compound; symmetry; system; method; remark; result
amorphous Ge38Te48Sn14; -; -; ML-r2SCAN; a learned potential made the glass; static dielectric constant 38
PaTl2NaS4; P2/m, No. 10; (001)-oriented surface; ML-r²SCAN+rVV10; -; VBM depth below vacuum 4.6 eV
AlGa3N4; Cm; neutral Al vacancy, Al-rich; ML-r2SCAN; -; E_form 9.4 eV
Cs3SnPo3; C2/m; -; ML-r2SCAN; -; static dielectric constant κ 9